Approximate values: calculated results with some random noise added.

With exchange and correlation described by approximate r2SCAN, the E_form(vacancy) for Cu-vacancy-assisted migration of Cu-site Zn in fcc copper is 1.10 eV.
When Ir-vacancy-assisted migration of Ir-site Co in fcc iridium is treated with approximate r2SCAN, the E_form(vacancy) is 2.05 eV.
Density functional theory with approximate r2SCAN puts the E_form(vacancy) for Ag-vacancy-assisted migration of Ag-site Cr in fcc silver at 0.89 eV.
Checked the approximate r2SCAN E_form(vacancy) for Ag-vacancy-assisted migration of Ag-site vanadium in fcc silver and got 1.09 eV.
According to approximate r2SCAN, the E_form(vacancy) for Ni-vacancy-assisted migration of Ni-site Ge in fcc nickel equals 0.86 eV.
Within approximate r2SCAN, the E_form(vacancy) for Ga migration by the vacancy mechanism in Ag (Fm-3m, fcc, on Ag's site, paired with a vacancy of Ag) comes to 0.68 eV.
Approximate r2SCAN predicts the E_form(vacancy) for Ti-vacancy-assisted migration of Ti-site Nb in hcp titanium to be 2.09 eV.
If approximate r2SCAN is used for In migration by the vacancy mechanism in Ru (P63/mmc, hcp, on Ru's site, paired with a vacancy of Ru), the resulting E_form(vacancy) is 3.0 eV.
If you need the E_form(vacancy) for Al migration by the vacancy mechanism in Ag (Fm-3m, fcc, on Ag's site, paired with a vacancy of Ag), approximate r2SCAN gives 0.8 eV.
